Wherever a method is named below, the value is a machine-learned estimate of what it would give, not a calculation or measurement. Some random noise has been added.

Here the interstitial trapping energy for a cluster of four In substituted next to a vacancy in Si after capturing the Zr interstitial (remark: all defects neutral) is given by estimated HSE06 as 0.7 eV.
In estimated HSE06, the binding energy (neutral pair relative to its separate neutral parts, positive if bound) associated with one S atom in place of a host O atom in the first coordination shell of substitutional S on the O site in Al2O3 (C2/m) is about -1.35 eV.
With estimated HSE06, the binding energy for the 1NN complex of an interstitial Au atom with a single Sn atom replacing Si in SiGe, ordered as zinc blende (the real alloy is random) (remark: all defects neutral) is 0.0 eV.
Estimated r2SCAN relaxed separation work (lower of the values for leaving the impurity on the film or on the substrate) for B-ended aluminium diboride-type VB2(0001) coated with Al3Sc(111), with 4.3e14 H atoms per square centimetre at the boundary (remark: not checked against measurements): about 2.4 J/m2.
The short answer is that the estimated HSE06 binding energy (drop in energy from two distant neutral defects to one neutral pair) for C occupying one O site and an extra Au atom between lattice sites on neighbouring sites in rutile GeO2 is 2.13 eV.
Question: For Se at a site normally held by Si in the interfacial region of Mo3Ga/Si(110) (remark: an idealized interface), what is the dopant segregation energy (best interface site relative to the semiconductor interior, negative if the interface is preferred) in estimated r2SCAN? Answer: -2.6 eV.
